Learned estimates of DFT results.

Crystal & Symmetry & Case & Theory & Remark & Result \\
\hline
Li3Lu3Te2O12 & P-3 & - & ML-hybrid DFT (HSE06) & - & predicted band gap E_g 5.00 eV \\
AuCu/BP (110) Schottky contact & - & - & ML-r²SCAN with HSE06 band edges & this method failed a lab check & n-type Schottky barrier 1.25 eV \\
bcc thorium & - & iridium dissolved at low concentration & ML-DFT (r2SCAN) & - & heat of solution ΔH_sol from the pure element -0.95 eV \\
melt-quenched amorphous Ga–Sb–Se–S (50 at.% Ga, 12 at.% Sb, 26 at.% Se and 12 at.% S) & - & - & ML-r²SCAN+rVV10 & a learned potential made the glass & E 54 GPa \\